Estimated by a model fitted to DFT

[estimated HSE06] baddeleyite-type HfO2, complex of a single Hf vacancy and an interstitial O atom at nearest-neighbour separation: binding energy at E_F = the conduction band's bottom = -0.61 eV
[estimated HSE06] sinoite (Si2N2O), one Re atom in place of a host Si atom in the first coordination shell of C occupying one N site: binding energy (attraction positive) for C_N(-1) + Re_Si(+1) → C_N–Re_Si(0) = 1.69 eV
[ML-predicted HSE06] low quartz (SiO2), P on Si's site next to interstitial Cu: charge-conserving binding energy for P_Si(+1) + Cu_i(+1) → P_Si–Cu_i(+2) = -1.29 eV
[ML-estimated HSE06] wurtzite ZnO, K at an interstitial site in the first coordination shell of the N_O substitutional defect: binding energy of the complex formed via N_O(-1) + K_i(+1) → N_O–K_i(0) = 0.68 eV
[surrogate HSE06] ZrO2, N atom at an interstitial site [+1], tetragonal: energy barrier for diffusion (excluding formation) = 1.5 eV
[ML-HSE06] bixbyite In2O3, Se_O-H_i complex (remark: shallow levels aren't counted): transition level for +7/+5 relative to the VBM = 0.22 eV
[ML-HSE06] bulk 2H-WS2, O on S's site next to Se on S's site: binding energy for all-neutral constituents = 0.01 eV
[ML-predicted HSE06] zinc-blende GaAs, 1NN complex of a single Re atom replacing Ga with In at a site normally held by Ga: binding energy evaluated at mid-gap = 0.08 eV
[ML-predicted HSE06] rutile TiO2 (P42/mnm), missing O atom beside K substituting for Ti: energy lowering upon pairing, K_Ti(-3) + v_O(+2) → K_Ti–v_O(-1) = 1.04 eV
[ML-HSE06] hafnon (HfSiO4), complex of Mg in place of one Hf atom and Mo in place of one Si atom: binding energy, neutral complex from neutral partners = 6.67 eV
[ML-estimated HSE06] wurtzite BeO, nearest-neighbor pair of substitutional In on the Be sublattice and a Fe_Be substitution: binding energy of the pair in charge state -3 = 0.11 eV
[estimated HSE06] quartz-type GeO2, interstitial Cr in charge state +1: energy barrier for diffusion (excluding formation) = 0.35 eV
[ML-predicted HSE06] crystalline InGaZnO4, with Ga and Zn ordered in rows, Hf occupying one Zn site and one Be atom in place of a host Ga atom side by side: binding energy associated with Be_Ga(-1) + Hf_Zn(+2) → Be_Ga–Hf_Zn(+1) = 0.89 eV
[ML-HSE06] Si, interstitial vanadium adjacent to platinum at a substitutional site: binding energy of the complex for E_F at the VBM (isolated defects minus complex) = 0.41 eV
[ML-HSE06] 2H-AlN, B on Al's site next to interstitial Mn (remark: shallow levels aren't counted): +1/0 thermodynamic level below the CBM = 2.02 eV
[ML-predicted r2SCAN] α-Al2O3, interstitial Lu with charge +3: energy barrier for diffusion (excluding formation) = 3.92 eV